Estimates, from a fitted model

compound | ML-estimated bulk modulus [GPa]
CuGe2As3: 74
GdHf4P12: 123
neodymium dioxide (No. 225): 164
Ru3O7: 239
SiO1.8Se0.2 (No. 92): 27.3
Nd0.03Sm0.97CoO2.982: 182
W3Ru: 324
SrIr4Sb12: 106